amorphous Sn–Al–Ge–O (17.6 at.% Sn, 15.8 at.% Al, 2.5 at.% Ge and 64 at.% O); ML-r²SCAN+rVV10 (remark: a learned potential made the glass); Young's modulus 144 GPa